Ba4Nb2SO12 in P1, no. 1 / ML-DFT-r2SCAN / incompressibility K: 78 GPa
Ce2GeO4Bi in Pbcm, no. 57 / ML-r²SCAN+U / splitting between the top valence band and the next same-spin band: 0.00 eV